Estimated by a model fitted to DFT

formula & space group & case & method & result \\
\hline
bixbyite In2O3 & Ia-3 & Se on O's site next to interstitial In & ML-estimated HSE & pair binding energy for Se_O²⁺ + In_i³⁺ → (Se_O-In_i)⁵⁺ (energy released on pairing) -1.34 eV \\
rutile titanium(IV) oxide & P42/mnm & tungsten–lanthanum complex (WTi–LaTi) & ML-estimated HSE & pair binding energy for La_Ti⁰ + W_Ti²⁺ → (La_Ti-W_Ti)²⁺ (energy released on pairing) 0.12 eV \\
monoclinic HfO2 & P21/c & N on O's site next to interstitial Be & surrogate HSE & pair binding energy for N_O²⁺ + Be_i²⁺ → (N_O-Be_i)⁴⁺ (energy released on pairing) -0.81 eV \\
diamond cubic Si & Fd-3m & Ag on Si's site next to interstitial N & ML-HSE & pair binding energy for Ag_Si⁰ + N_i⁰ → (Ag_Si-N_i)⁰ (energy released on pairing) 1.45 eV \\